Rough figures, taken from calculations and perturbed at random

| Crystal | Case | Theory | Transition level above valence band (+1/0) [eV] |
|---|---|---|---|
| alpha-aluminum oxide | lanthanum dopant on an aluminum site | approximate HSE06 hybrid DFT | 0.99 |